Estimates, from a fitted model

Columns: ML-estimated band gap [eV]; ML-estimated enthalpy of formation [eV per atom]
SrMgBiF: 0.99 -1.97
KSm₀.₈Y₀.₂Se₂: 2.89 -1.98
RbNb3Cl2O11: 3.40 -1.69
Li₃Sr₃Cs₃P₄S₁₆: 3.66 -1.33
Gd₀.₉Eu₀.₁H₃O₃ (P6₃/m): 5.62 -2.08
Ir₀.₅₀₂₅Rh₀.₁₆₇₅Se₂: 0.64 -0.40
Hf₀.₉₆As₀.₀₄Se₂: 1.19 -1.44
ZnH₈PO₈ (P2₁/c): 6.15 -1.45
NbSn₀.₉₅Ge₀.₀₅Co: 0.45 -0.32
TlBr₃ (Pnma): 2.20 -0.58
Pt0.1Mo0.9O3: 2.18 -1.82
ScAg₃Se₃: 0.86 -0.74
Tm₃ErS₆: 2.33 -2.32
BeNaAsO₄: 5.52 -2.20
Al₄Nd₂O₉ (Pbam): 5.75 -3.58
TiSO: 1.18 -2.31
Mg₀.₇₅Cd₀.₂₅S: 4.05 -1.46
SrP₁.₈₄As₀.₁₆O₆: 7.09 -2.80
MoNa₃Se₄Cl: 2.26 -1.05
Sr₂BaW₀.₁Mo₀.₉O₆: 2.96 -2.85
NbRbS₂O₇: 3.77 -1.98
Cs3AlI4O14: 4.06 -1.14
KYb(PO3)2: 2.85 -2.86
Cu₂CdGeS₀.₃Se₃.₇: 1.32 -0.41